ML estimates (not simulated directly):

Li10Pa3Cd4AsN10 [P-1] | ML-HSEsol | formation energy -0.82 eV atom⁻¹